# Neural-network predictions for known or invented materials (not simulated directly)

| Crystal | Space group | Theory | Remark | Result |
|---|---|---|---|---|
| Pnma Nb2C(201) on P212121 GeF2(011) | - | ML-r2SCAN+rVV10 with HSE06 band edges | this method failed a lab check | p-type Schottky barrier height 2.79 eV |
| PbSbF7 | P63mc | ML-r2SCAN+rVV10 | - | estimated slope of Eg versus the natural logarithm of volume 3.12 eV |